At the ML-r2SCAN+rVV10 level, the ML GaSe/TaC(100) interface shows a work of separation without relaxation of 0.61 J/m2. At the ML-r²SCAN level, Fe2B on AlGaN2(000-1) shows an interfacial energy per unit area (γ$_{int}$) of 3.06 J/m2. According to ML-r²SCAN, a BeHg$_7$In$_8$P$_8$S$_8$(2$\bar{1}$4) slab (P1) has a specific surface energy of 0.46 J/m2. According to ML-HSE06, Zn$_5$BiSi$_2$ (I4/mcm) has a predicted band gap of 0.00 eV.